Estimated by a model fitted to DFT

formula, space group, case, method, result
baddeleyite-type hafnia, -, pair made of niobium replacing hafnium and a sodium interstitial, ML-estimated HSE06, binding energy (positive if they attract) (Nb_Hf(0) + Na_i(+1) → Nb_Hf–Na_i(+1)) 0.18 eV
4H-silicon carbide, "P63mc, #186", pair made of beryllium replacing silicon and vanadium replacing silicon, surrogate HSE06, binding energy (positive if they attract) (Be_Si(-1) + vanadium_Si(0) → Be_Si–vanadium_Si(-1)) 1.14 eV
GaN (gallium nitride), -, pair made of hafnium replacing gallium and a carbon interstitial, ML-estimated HSE06, binding energy (positive if they attract) (between neutral defects) 1.46 eV
θ-aluminum oxide, -, pair made of boron replacing aluminum and beryllium replacing aluminum, ML-estimated HSE06, binding energy (positive if they attract) (Fermi level at mid-gap) -0.04 eV
c-indium(III) oxide, -, pair made of sulfur replacing oxygen and silicon replacing indium, ML-predicted HSE06, binding energy (positive if they attract) (Fermi level at the host's own trapped hole's level) -0.03 eV
monoclinic ZrO2, P21/c, vacancy of O next to a vacancy of O, estimated HSE06, binding energy (positive if they attract) (v_O(+1) + v_O(+1) → v_O–v_O(+2)) -0.07 eV
β-Ga2O3, C2/m, In on Ga's site next to interstitial C, surrogate HSE06, binding energy (positive if they attract) (In_Ga(0) + C_i(+1) → In_Ga–C_i(+1)) -0.07 eV
AlN (aluminum nitride), -, pair made of lithium replacing aluminum and a vanadium interstitial, surrogate HSE06, binding energy (positive if they attract) (between neutral defects) 7.35 eV